Estimated by a model fitted to DFT

- α-Al2O3, Si occupying one Al site as a nearest neighbour of Ta at a site normally held by Al: ML-predicted HSE06 reaction energy gain for Si_Al(-1) + Ta_Al(0) → Si_Al–Ta_Al(-1) 1.77 eV